A fitted model's guesses (not calculations).

Calculations on Rb$_{3}$ScSi$_{2}$O$_{7}$ (space group No. 194) with ML-r2SCAN yield a bulk modulus of 95 GPa.
Calculations on CsKAl$_{6}$O$_{4}$N$_{4}$ (space group No. 6) with ML-r²SCAN+rVV10 yield a bulk modulus of 123 GPa.
With ML-r2SCAN, we obtain for Cu$_{3}$Nb$_{2}$O$_{8}$ (space group No. 40) a bulk modulus of 121 GPa.
With ML-r²SCAN+rVV10, we obtain for In2Ge2Te (space group I41/amd) a bulk modulus of 48 GPa.
With ML-r2SCAN, we obtain for Y$_{3}$Pt$_{2}$ (space group No. 12) a bulk modulus of 81 GPa.
Calculations on Ba$_{2}$GeLuO (space group No. 123) with ML-r²SCAN+rVV10 yield a bulk modulus of 55 GPa.
With ML-r2SCAN, we obtain for HfAl$_{4}$VNi$_{40}$B$_{12}$ (space group No. 216) a bulk modulus of 244 GPa.
With ML-PBEsol, we obtain for Ba2IrPd (space group P-3m1) a bulk modulus of 41 GPa.
With ML-r²SCAN+U, we obtain for Li$_{2}$Fe$_{3}$(BO$_{3}$)$_{3}$ (space group No. 1) a bulk modulus of 98 GPa.
Calculations on SnAsAlTe (space group No. 160) with ML-r²SCAN+rVV10 yield a bulk modulus of 31 GPa.
Calculations on Y14Hf15Mn4Ge17Os (space group Imm2) with ML-r2SCAN yield a bulk modulus of 100 GPa.
Calculations on ThSc$_{3}$Ru$_{4}$ (space group No. 166) with ML-r2SCAN yield a bulk modulus of 146 GPa.
Calculations on La$_{2}$RuIr$_{4}$P$_{3}$ (space group No. 115) with ML-r2SCAN yield a bulk modulus of 198 GPa.
Calculations on B$_{3}$Ni$_{2}$O$_{6}$ (space group No. 139) with ML-r²SCAN+U yield a bulk modulus of 167 GPa.
Calculations on Ca$_{2}$Pt$_{6}$P (space group No. 81) with ML-r2SCAN yield a bulk modulus of 161 GPa.
With ML-r²SCAN+U, we obtain for K2Fe2VO5(AsO4) (space group C2/m) a bulk modulus of 69 GPa.
Calculations on Nb4PtMo (space group P-3m1) with ML-r2SCAN yield a bulk modulus of 218 GPa.
With ML-r²SCAN+rVV10, we obtain for Cs$_{3}$AuI$_{2}$ (space group No. 38) a bulk modulus of 12 GPa.
Calculations on MgCdTeSe (space group No. 24) with ML-r²SCAN+rVV10 yield a bulk modulus of 45 GPa.
With ML-r2SCAN, we obtain for Sr$_{5}$BaCd$_{6}$ (space group No. 71) a bulk modulus of 26 GPa.
Calculations on Ta4Mo3Pt (space group Pmmm) with ML-r2SCAN yield a bulk modulus of 247 GPa.
Calculations on Sr3Zn2In2Ga3 (space group Pm) with ML-r2SCAN yield a bulk modulus of 45 GPa.
With ML-LDA, we obtain for CrMnSi$_{4}$ (space group No. 65) a bulk modulus of 210 GPa.
With ML-r2SCAN, we obtain for Li$_{2}$YRhTi$_{2}$O$_{8}$ (space group No. 19) a bulk modulus of 136 GPa.
Calculations on DyCoPt (space group P-62m) with ML-r2SCAN yield a bulk modulus of 129 GPa.
With ML-r2SCAN, we obtain for ZrAl2Cu (space group P4/mmm) a bulk modulus of 119 GPa.
Calculations on YAuSi (space group No. 216) with ML-r2SCAN yield a bulk modulus of 99 GPa.
With ML-r2SCAN, we obtain for NaTaTlWO$_{6}$ (space group No. 146) a bulk modulus of 162 GPa.
With ML-r²SCAN+rVV10, we obtain for InCo3 (space group I4/mmm) a bulk modulus of 147 GPa.
With ML-PBEsol, we obtain for Y3V4Fe16Pd6 (space group P-1) a bulk modulus of 163 GPa.
Calculations on IrPt$_{7}$ (space group No. 51) with ML-r2SCAN yield a bulk modulus of 278 GPa.
Calculations on HfSc$_{5}$VCo$_{3}$Ni$_{14}$ (space group No. 123) with ML-r2SCAN yield a bulk modulus of 163 GPa.